ScNbO4 (space group P2/c, monoclinic), temp. 300 K | ML-DFT (r2SCAN) | isotopically pure lattice thermal conductivity 8 W/(m K)
MnPo7O16 (space group C2), temperature: 300 | ML-DFT (r2SCAN) | mean lattice thermal conductivity with one isotope of each element at 300 K by the Boltzmann equation in r2SCAN 1.4 W/(m K)
CrPSeS3 (space group C2/m, monoclinic), temp. 300 K | ML-r²SCAN+rVV10 | isotopically pure lattice thermal conductivity 8 W/(m K)
olivine-type CaMnSiO4, temp. 300 K | ML-DFT (r2SCAN) | isotopically pure lattice thermal conductivity 5 W/(m K)
CdGa2SiN4 (space group I-42m, tetragonal), temperature: 300 | ML-DFT (r2SCAN) | mean lattice thermal conductivity with one isotope of each element at 300 K by the Boltzmann equation in r2SCAN 49 W/(m K)
MgNi10V2O16 (space group R-3m, rhombohedral), temp. 300 K | ML-r²SCAN+U+rVV10 | isotopically pure lattice thermal conductivity 15 W/(m K)
Ba3Ga3Sb4NO12 (space group R3, rhombohedral), temperature: 300 | ML-DFT (r2SCAN) | mean lattice thermal conductivity with one isotope of each element at 300 K by the Boltzmann equation in r2SCAN 1.2 W/(m K)
Si6Ag3SbTe12 (space group R3, rhombohedral) | ML-DFT (r2SCAN) | mean lattice thermal conductivity with one isotope of each element at 300 K by the Boltzmann equation in r2SCAN 0.4 W/(m K)
Na4Mg3ZnGe2Te10 (space group P21, monoclinic), temperature: 300 | ML-DFT (r2SCAN) | mean lattice thermal conductivity with one isotope of each element at 300 K by the Boltzmann equation in r2SCAN 0.5 W/(m K)
HfAgPO4 (space group Cmcm, orthorhombic), temp. 300 K | ML-DFT (r2SCAN) | isotopically pure lattice thermal conductivity 4 W/(m K)
CoAuIn2Se4 (space group I41/acd, tetragonal), temp. 300 K | ML-r²SCAN+rVV10 | isotopically pure lattice thermal conductivity 0.6 W/(m K)
Sr2MgSi2O7 (space group P-421m, tetragonal), temp. 300 K | ML-DFT (r2SCAN) | isotopically pure lattice thermal conductivity 2.8 W/(m K)
Cs2Li2PuS4 (space group C2/m, monoclinic) | ML-r²SCAN+rVV10 | mean lattice thermal conductivity with one isotope of each element at 300 K by the Boltzmann equation in r2SCAN 2.0 W/(m K)
Lu2GeS5 (space group Imm2, orthorhombic), temperature: 300 | ML-DFT (r2SCAN) | mean lattice thermal conductivity with one isotope of each element at 300 K by the Boltzmann equation in r2SCAN 5 W/(m K)
Mg2Zn3B10N10O5 (space group Cm, monoclinic), temperature: 300 | ML-r²SCAN+rVV10 | mean lattice thermal conductivity with one isotope of each element at 300 K by the Boltzmann equation in r2SCAN 24 W/(m K)
Na2Zn3Si2 (space group R3m, rhombohedral) | ML-DFT (r2SCAN) | mean lattice thermal conductivity with one isotope of each element at 300 K by the Boltzmann equation in r2SCAN 2.0 W/(m K)